Properties predicted by machine learning for materials that may not exist (not first-principles results):

Ge2PdS4Se2 (C2/m, #12), at 300 K by ML-r2SCAN+rVV10 → coherences' conductivity κ_C as a percentage of total lattice thermal conductivity 1.0